ThTi2O6 (C2/m) by ML-DFT-r2SCAN => κL (avg., isotopically pure, 300 K, r2SCAN-BTE) 4.0 W m⁻¹ K⁻¹
Zr₂MgCaN₄ (Cmcm), at 300 K by ML-DFT-r2SCAN => κ_lat without phonon-isotope scattering 5.5 W m⁻¹ K⁻¹